- YHf3O3N3 (Immm): ML-HSE06 predicted band gap 3.44 eV
- monoclinic GeLaP2 (No. 11): ML-HSE06 predicted band gap 0.00 eV